tetragonal CaMnSe2 [P-4m2, No. 115] was studied in ML-r²SCAN, where its total (electronic + ionic) dielectric constant equals 7.4. Within ML-r²SCAN, Pb2ZrTiO6 [P4mm] is found to have a total (electronic + ionic) dielectric constant of 102. monoclinic MgTi2NiO6 [P2_1/c, No. 14] was studied in ML-r²SCAN, where its total (electronic + ionic) dielectric constant equals 20.5. tetragonal YCrO3 [I4/m, No. 87] was studied in ML-r²SCAN+U and HSE06, where its total (electronic + ionic) dielectric constant equals 15.9. Within ML-r²SCAN, orthorhombic LaYSe3 [Pnma, No. 62] is found to have a total (electronic + ionic) dielectric constant of 19.8. Within ML-PBEsol+U, tetragonal Ba3TiO5 [P4/mmm, No. 123] is found to have a total (electronic + ionic) dielectric constant of 46.1. Within ML-r²SCAN, orthorhombic GaF3 [Pnma, No. 62] is found to have a total (electronic + ionic) dielectric constant of 6.45. Within ML-r²SCANh, monoclinic Ca(ClO3)2 [C2/c, No. 15] is found to have a total (electronic + ionic) dielectric constant of 5.45. Within ML-r²SCAN, orthorhombic SrBa2WN4 [Pbca, No. 61] is found to have a total (electronic + ionic) dielectric constant of 15.1. orthorhombic SrTcO3 [Pnma, No. 62] was studied in ML-r²SCAN and HSE06, where its total (electronic + ionic) dielectric constant equals 21.0. Within ML-r²SCAN, Ca2MgZnC4O12 [R-3c] is found to have a total (electronic + ionic) dielectric constant of 8.3. Within ML-HSE06, monoclinic SrLaHfTaO4N2 [P2_1, No. 4] is found to have a total (electronic + ionic) dielectric constant of 54.0.